Compound, Space group, Case, Method, Result
MgZr₄Ir₅(103) surface, P4/mmm, -, ML-RPBE, adsorption energy of H by RPBE -0.7 eV
CoRuBi₆(100) surface, Pmn2₁, -, ML-r2SCAN meta-GGA, adsorption energy of S by r2SCAN -0.7 eV
ZrNbGe(001) surface, P4/nmm, -, ML-r2SCAN meta-GGA, adsorption energy of OH by r2SCAN -2.1 eV
ScZrMgNi3, P2/m, (111) surface, an ML model of the study of adsorption in HSE06+D4 (starting from r2SCAN+rVV10's structures), adsorption energy of S by HSE06+D4 -3.1 eV
Pd₃Bi₂(001) surface, Cmcm, -, ML-RPBE, adsorption energy of H by RPBE 0.0 eV
MgPt₂Ge(0001) surface, P6₃/mmc, -, an ML model of the study of adsorption in HSE06+D4 (starting from r2SCAN's structures), adsorption energy of H2O by HSE06+D4 -0.9 eV
Pa2Sn5Ge, P4/mmm, (101) surface, ML-RPBE, adsorption energy of N by RPBE -0.7 eV
SrAuSn₃(131) surface, Cmmm, -, an ML model of the study of adsorption in HSE06 (starting from r2SCAN's structures), adsorption energy of S by HSE06 -0.9 eV
AgYZrTiTe6, P312, (0001) surface, an ML model of the study of adsorption in HSE06 (starting from r2SCAN's structures), adsorption energy of CO by HSE06 -0.6 eV
ZnSnN2, Pna21, (010) surface, ML-RPBE, adsorption energy of S by RPBE -0.2 eV
CuHg₂Te₂(20-1) surface, Cm, -, an ML model of the study of adsorption in HSE06 (starting from r2SCAN's structures), adsorption energy of S by HSE06 0.5 eV
Sr₆YCr(BO₃)₆(11-20) surface, R-3, -, an ML model of the study of adsorption in HSE06 (starting from r2SCAN's structures), adsorption energy of OH by HSE06 0.8 eV
Ti₂PtAl₃(20-23) surface, P6₃/mmc, -, ML-RPBE, adsorption energy of N by RPBE -2.1 eV
Hf₄GaC₂Se(11-22) surface, P-6m2, -, an ML model of the study of adsorption in HSE06+D4 (starting from r2SCAN's structures), adsorption energy of H by HSE06+D4 -1.2 eV
HfBi₂(010) surface, Cmcm, -, ML-RPBE, adsorption energy of OH by RPBE -1.0 eV
Nb₂Mo₂O₁₁(01-18) surface, R-3m, -, ML-RPBE, adsorption energy of CO by RPBE -0.4 eV
Pd₁₅PtZn₄(011) surface, Fmm2, -, ML-RPBE, adsorption energy of CH3 by RPBE 0.9 eV
ScTi₂Ni₆(110) surface, Cmcm, -, an ML model of the study of adsorption in HSE06+D4 (starting from r2SCAN's structures), adsorption energy of OH by HSE06+D4 -1.9 eV
YBiPd₅(110) surface, I-4m2, -, ML-r2SCAN meta-GGA, adsorption energy of HCOO by r2SCAN -2.4 eV
FeZnSi(010) surface, Fdd2, -, an ML model of the study of adsorption in HSE06 (starting from r2SCAN's structures), adsorption energy of NH3 by HSE06 -1.0 eV
Ti6W5N13, I41/amd, (112) surface, an ML model of the study of adsorption in HSE06 (starting from r2SCAN's structures), adsorption energy of F by HSE06 -1.9 eV
BaAl₂Ge₂(10-11) surface, P-3m1, -, an ML model of the study of adsorption in HSE06 (starting from r2SCAN's structures), adsorption energy of O by HSE06 -0.7 eV
Ti2Ta2C3, C2/m, (31-1) surface, ML-RPBE, adsorption energy of O by RPBE -2.0 eV
Mg3MnVO5, Cm, (110) surface, ML-RPBE, adsorption energy of OH by RPBE -1.1 eV
Sc₃CoC₄(011) surface, Immm, -, ML-RPBE, adsorption energy of H by RPBE -0.8 eV
Al₃GaC(130) surface, Cmcm, -, ML-r2SCAN meta-GGA, adsorption energy of O by r2SCAN -2.1 eV
V5Si2P2, Cmce, (100) surface, ML-RPBE, adsorption energy of O by RPBE -1.3 eV
Zr₆Ga₂B(0001) surface, P-62m, -, an ML model of the study of adsorption in HSE06+D4 (starting from r2SCAN's structures), adsorption energy of N by HSE06+D4 -3.5 eV
Cs₂Ni₂I(0001) surface, P6₃/mmc, -, ML-RPBE, adsorption energy of O by RPBE 0.2 eV
AlTa2O6, P42/mnm, (110) surface, ML-RPBE, adsorption energy of H by RPBE 0.1 eV
Nb₂Ni₃Au₃(10-10) surface, R32, -, "ML-BEEF-vdW, on RPBE's structures", adsorption energy of Cl by BEEF-vdW -1.9 eV
Tc₄Ir(10-4) surface, P2/m, -, ML-RPBE, adsorption energy of CO by RPBE -1.8 eV